Surrogate-model predictions

With ML-HSE06, we obtain for Sn on Si's site next to interstitial Mn in c-Si an energy released by the reaction Sn_Si(0) + Mn_i(+2) → Sn_Si–Mn_i(+2) of 0.1 eV.
With ML-HSE06, we obtain for Ca on Ga's site next to Hf on Ga's site in wurtzite GaN in P63mc a binding energy at E_F = the valence band's top of 0.21 eV.
With surrogate HSE06, we obtain for the first-neighbour pair formed by one P atom in place of a host O atom and substitutional Zr on the In site in InGaZnO4 in P2/m (an ordered alloy) an energy gain upon P_O(-1) + Zr_In(+1) → P_O–Zr_In(0) of 0.39 eV.
Calculations on a complex of an interstitial Li atom and the Fe interstitial at nearest-neighbour separation in zinc-blende SiGe (an ordered alloy) with ML-predicted HSE06 yield a fixed-charge binding energy (q = +2) of -0.14 eV.
With surrogate r2SCAN, we obtain for Sn(i) [0] in SiC (3C) an activation energy for migration of 2.27 eV.
With surrogate HSE06, we obtain for an extra, interstitial Fe atom beside a Sc_Hf substitution in monoclinic HfO2 in P21/c a binding energy of the neutral pair of 3.58 eV.
Calculations on Ag on Sn's site next to Ga on Sn's site in litharge-type SnO with ML-HSE06 yield a binding energy (attraction positive) for Ag_Sn(-1) + Ga_Sn(+1) → Ag_Sn–Ga_Sn(0) of 0.37 eV.
Calculations on the In_Si-V_Si pair in beta-Si3N4 in P63/m with ML-predicted HSE06 yield a stabilization energy of the pair in In_Si(-1) + v_Si(-3) → In_Si–v_Si(-4) of -0.92 eV.
Calculations on B at a C site paired with Ca substituting for C in C in Fd-3m with ML-estimated HSE06 yield a fixed-charge binding energy for B_C(-1) + Ca_C(+1) → B_C–Ca_C(0) of 1.96 eV.
With ML-estimated HSE06, we obtain for the +1 state of P_O with a neighbouring V_O in BeO (wurtzite) a long-range migration barrier of 3.95 eV.
Calculations on the Ba_Ga-Ga_i complex in β-Ga2O3 with ML-predicted HSE06 yield a binding energy at E_F = the conduction band's bottom of 0.81 eV.
With ML-HSE06, we obtain for Si occupying one In site and a single Cr interstitial on neighbouring sites in zinc-blende InP a binding energy for Si_In(+1) + Cr_i(+1) → Si_In–Cr_i(+2) of -0.2 eV.